Surrogate-model predictions

| crystal | space group | case | method | remark | result |
|---|---|---|---|---|---|
| theta-Al<sub>2</sub>O<sub>3</sub> | C2/m | magnesium replacing aluminum next to interstitial nickel | surrogate HSE06 | shallow levels aren't counted | transition level above valence band (+1/0) 2.83 eV |
| zinc-blende GaP | F-43m | Nb on Ga's site next to S on P's site | estimated HSE06 | shallow levels aren't counted | transition level above valence band (+2/+1) 0.47 eV |
| h-BN | P63/mmc | Mg on B's site next to interstitial F | estimated HSE06 | shallow levels aren't counted | transition level above valence band (-1/-2) 3.6 eV |
| 4H-SiC | P63mc | interstitial K next to interstitial Mn | surrogate HSE06 | shallow levels aren't counted | transition level above valence band (+1/0) 2.66 eV |
| monoclinic HfO<sub>2</sub> | - | scandium replacing hafnium next to interstitial nitrogen | surrogate HSE06 | shallow levels aren't counted | transition level above valence band (-2/-4) 3.94 eV |
| m-ZrO<sub>2</sub> | - | beryllium replacing zirconium next to yttrium replacing zirconium | ML-HSE06 | shallow levels aren't counted | transition level above valence band (+1/0) 0.71 eV |
| beta-Si<sub>3</sub>N<sub>4</sub> | - | aluminum replacing silicon next to barium replacing silicon | surrogate HSE06 | shallow levels aren't counted | transition level above valence band (0/-1) 1.18 eV |
| AlN | - | silver replacing aluminum next to oxygen replacing nitrogen | surrogate HSE06 | shallow levels aren't counted | transition level above valence band (+1/0) 0.53 eV |